Machine-learning estimates for known or invented materials (not first-principles results)

Calculations on Co1 S1 Sb1 Se3 (C2/m, no. 12) with ML-r²SCAN+rVV10 and PBEsol+U yield a total infrared intensity of 870 km/mol.
With ML-r²SCAN+rVV10 and r²SCAN, we obtain for Nb2 S5 Sr2 (P1, no. 1) a total infrared intensity of 2584 km/mol.
Calculations on Mn1 P1 Rb1 (P4/nmm, no. 129) with ML-r²SCAN and HSE06 yield a total infrared intensity of 664 km/mol.
With ML-r²SCAN+U and HSE06, we obtain for FeSe2UO8 (P-1) a total infrared intensity of 9942 km/mol.
Calculations on As4 Cd1 Ga4 S1 (R3m, no. 160) with ML-r2SCAN yield a total infrared intensity of 2365 km/mol.
Calculations on F6 Ni3 O6 P4 (I$\bar{4}$3m, no. 217) with ML-r²SCAN+U and HSE06 yield a total infrared intensity of 8959 km/mol.
With ML-r2SCAN, we obtain for Bi1 Cd2 O6 P1 (C2, no. 5) a total infrared intensity of 6655 km/mol.
Calculations on O6 Pt2 Sr3 (C2/c, no. 15) with ML-r2SCAN yield a total infrared intensity of 5601 km/mol.
With ML-r2SCAN, we obtain for Br1 Cr1 O3 Rb1 (P2$_1$/c, no. 14) a total infrared intensity of 1561 km/mol.
With ML-r2SCAN, we obtain for magnesium orthotellurate (Mg$_3$TeO$_6$) (R$\bar{3}$, no. 148) a total infrared intensity of 5997 km/mol.
Calculations on SrGa2O4 (Fd-3m) with ML-r2SCAN yield a total infrared intensity of 4534 km/mol.
With ML-r²SCAN+U and HSE06, we obtain for Co3 O12 Si3 Y2 (Ia$\bar{3}$d, no. 230) a total infrared intensity of 15845 km/mol.
Calculations on H8 Mg2 Rb2 Ru1 (Pbam, no. 55) with ML-r2SCAN yield a total infrared intensity of 12354 km/mol.
Calculations on K2 O2 S2 Se1 (C2/c, no. 15) with ML-r²SCAN+rVV10 and r²SCAN yield a total infrared intensity of 1605 km/mol.
Calculations on cesium hexafluorozirconate (Cs$_2$ZrF$_6$) (C2/m, no. 12) with ML-r²SCAN+rVV10 and r²SCAN yield a total infrared intensity of 2234 km/mol.
Calculations on F1 K5 O16 Si4 Tm4 (P$\bar{1}$, no. 2) with ML-r2SCAN yield a total infrared intensity of 18750 km/mol.